Approximate values: calculated results with some random noise added.

Property: maximum saddle-point energy of jumps in which the solute moves; system: Ge-vacancy-assisted migration of Ge-site In in rutile GeO2 (#136, -5 charge state) (remark: The guest and the vacancy have formal charges of one sign, so they may repel, and be kept together only by the definition); approximate hybrid DFT (HSE06) value: 2.3 eV.
System: the Sc_Hf-W_Hf complex in monoclinic ordered Hf0.5Zr0.5O2 (#7, alloy in an ordered configuration) (remark: some electrons of Sc_Hf–W_Hf(-4) may be the host's own); functional: approximate hybrid DFT (HSE06); metastable (3-/4-) charge transition level below the CBM: 0.57 eV.
The entry for Al replacing Ge or Si at the interface between Si0.5Ge0.5 and the Si(110) substrate (areal density 1.19 × 10¹⁴ cm⁻²) (remark: the alloy is an ordered stand-in) records the approximate hybrid DFT (HSE06) substitutional impurity energy on the silicon site in the second atomic plane of Si0.5Ge0.5, referenced to the principal interface site as about 0.0 eV.
Note on Cu on Ga's site next to O on As's site in zinc-blende GaAs (F-43m): binding energy E_b (positive = bound) for neutral defects with approximate hybrid DFT (HSE06) is about 1.96 eV.
Modelling crystalline Tc3Nb on amorphous HfO2 with 2 O/nm² between them (remark: a learned potential made the glass) with approximate DFT (r2SCAN), one finds that the work of adhesion W_ad for rigid separation is 2.6 J/m².
The energy of segregation to the interface from within In0.5Al0.5As obtained with approximate hybrid DFT (HSE06) for iron sitting on aluminum or indium sites where the In0.5Al0.5As layer meets the underlying InP(001) (areal density 1.43 × 10¹⁴ cm⁻²) is about -0.12 eV.
Checked the approximate DFT (r2SCAN) activation energy of diffusion for Cu-vacancy-assisted migration of Cu-site Nb in fcc Cu (#225) and got 1.4 eV.
Note that the approximate hybrid DFT (HSE06) maximum saddle-point energy of jumps in which the solute moves for Si-vacancy-assisted migration of Si-site Te in diamond-cubic Si (#227, neutral, unpaired electrons: 2) (remark: If the spin changes on the way, to 0 unpaired electrons, the barrier in r2SCAN could be as low as 1.95 eV; If the spin changes on the way, to 0 unpaired electrons, the barrier in HSE06 could be as low as 1.97 eV) is about 0.33 eV.
The change in the band offsets of In0.5Al0.5P relative to In0.5Ga0.5P that approximate hybrid DFT (HSE06) assigns to substitutional O on the P site at the In0.5Al0.5P/In0.5Ga0.5P(001) interface (areal density 1.55 × 10¹⁴ cm⁻²) is about -0.02 eV.
The value we adopt for the approximate hybrid DFT (HSE06) energy of the substitutional solute deep inside the Ge region, relative to the primary interface site of arsenic replacing germanium or silicon at the interface of Si0.5Ge0.5 grown on (001)-oriented germanium (areal density 1.55 × 10¹⁴ cm⁻²) (remark: the alloy is an ordered stand-in) is 0.13 eV.
Applied to substitutional P on the As site at the In0.25Ga0.75As/GaAs(001) interface (areal density 1.56 × 10¹⁴ cm⁻²), approximate DFT (r2SCAN) gives the change in the band offsets of In0.25Ga0.75As relative to GaAs as about 0.01 eV.
Approximate hybrid DFT (HSE06) binding energy E_b (positive = bound) for Fermi energy at mid-gap for the S_As-Si_As complex in zinc-blende GaAs: 0.37 eV.
The value we adopt for the approximate DFT (r2SCAN) dopant–vacancy binding energy (positive for a bound pair) of Rh-vacancy-assisted migration of Rh-site Sn in fcc Rh (#225) is about 0.3 eV.
With exchange and correlation described by approximate r2SCAN+rVV10 with HSE06 band edges, the conduction band discontinuity ΔE_c (positive if higher in the top layer) for the YOBr/BN vdW heterojunction is about -1.1 eV.
Here the binding energy E_b (positive = bound) for neutral defects for the Mg_Al-H_i complex in sapphire (Al2O3) is given by approximate hybrid DFT (HSE06) as about 5.67 eV.
According to approximate hybrid DFT (HSE06), the metastable (6+/5+) charge transition level above the VBM for C on O's site next to Ge on In's site in bixbyite In2O3 (Ia-3) (remark: the host may rearrange around C_O–Ge_In(+5); C_O–Ge_In(+5) may not be converged) equals about 0.40 eV.
We report the approximate r2SCAN+rVV10 with HSE06 band edges valence band discontinuity ΔE_v (positive if higher in the film) for a film of cubic ZnGa2O4(100) on orthorhombic FeSe2(101) as about -3.2 eV.
